Estimated by a model fitted to DFT

formula & functional & remark & work of separation [J/m²] \\
\hline
P4/mmm CoPt(101) on P-3m1 Ge2As2Te5(0001) & ML-r²SCAN+rVV10 & this method failed a lab check: work of separation & 1.41 \\
P6/mmm SrPd5(0001) on Pn-3m SiC2N4(111) & ML-r²SCAN+rVV10 & this method failed a lab check: work of separation & 1.42 \\
BaO(100)/CuRhO2(01-12) & ML-r²SCAN+rVV10 & - & 1.06 \\
PtSn2(111)/Mg3Sb2(0001) & ML-r²SCAN+rVV10 & this method failed a lab check: work of separation & 1.39 \\